| Crystal | Space group | Case | Theory | Remark | Result |
|---|---|---|---|---|---|
| N32H30Si2 | R3m | - | ML-r2SCAN+rVV10 shifted to the HSE06 gap | - | direct absorption at 589 nm 0.1 per μm |
| NbCu2ScBa2O8 | I4/mcm | - | ML-r²SCAN | - | universal anisotropy index 0.42 |
| CaGa2SiO6 | C2/m | Ga vacancy | ML-HSE06 | further charges may be stable | transition level below conduction band (0/-1) 3.56 eV |
| amorphous S69Bi31 oxide | - | - | ML-r2SCAN with HSE06's shift | a learned potential made the glass; this method failed a lab check | refractive index at 633 nm 1.852 |
| AuRh4Ir3Mg5Sr2Rb3 | P1 | - | ML-r²SCAN | - | estimated band gap with spin-orbit coupling 0.00 eV |
| CrBa3Hg8Te12 | I4/mmm | - | ML-r2SCAN+rVV10 | - | largest atomic moment 3.77 μB |
| V4CoAsW3O21 | P2_1/c | - | ML-r2SCAN+U | - | largest atomic moment 2.62 μB |
| MgSeO4 | Cmcm | - | ML-r²SCAN | - | highest longitudinal phonon frequency at gamma 997 cm-1 |
| SmSiSeO3 | P-1 | - | ML-r²SCAN | - | vibrational free energy (600 K) -57 meV/atom |
| CdHgSe2 | P-4m2 | 300 K | ML-r2SCAN+rVV10 | - | frequency below which heat is carried (50%) 41.9 cm-1 |
| W2CaO4 | Pbcm | 300 K | ML-r²SCAN | - | lattice thermal conductivity 9.8 W/(m K) |
| Rh2Ni3B2 | C2/m | - | ML-r²SCAN | - | absorption of a small sphere in water (400 to 700 nm) 17.3 μm²/μm³ |